Approximate values: calculated results with some random noise added.

At the approximate r2SCAN level, the metastable (+/0) defect level above the top of the valence band for a N_O-V_Mg pair in rock-salt MgO (remark: N_O–v_Mg can rearrange into a lower defect) is about 1.67 eV.
Within approximate HSE06, the metastable (−/2−) defect level above the top of the valence band for a V_La-Hᵢ pair in rhombohedral perovskite LaAlO₃ comes to about 0.7 eV.
The short answer is that the approximate HSE06 metastable (5−/6−) defect level above the top of the valence band for a Ge_La-V_La pair in A-type La₂O₃ (remark: some electrons of Ge_La–v_La(-6) may be the host's own; Ge_La–v_La(-6) may not be converged; Ge_La–v_La can rearrange into a lower defect; the host may rearrange around Ge_La–v_La(-6)) is 4.42 eV.
Approximate r2SCAN predicts the metastable (0/−) defect level above the top of the valence band for Cd on Ga's site next to a vacancy of Ga in wurtzite GaN (P63mc) (remark: Cd_Ga–v_Ga(0) can rearrange into a lower defect; the host may rearrange around Cd_Ga–v_Ga(0); Cd_Ga–v_Ga can rearrange into a lower defect) to be about 0.88 eV.
At the approximate r2SCAN level, the metastable (−/2−) defect level above the top of the valence band for a Ga_Hf-Mg_Hf pair in HfZrO₄ (Pc, monoclinic, ordered mixed crystal) (remark: the host may rearrange around Ga_Hf–Mg_Hf(-1)) is about 0.9 eV.
